Output of a DFT surrogate for materials that may not exist:

* RbMgAs (P4/nmm): ML-r2SCAN+rVV10 hole mass 0.84 m_e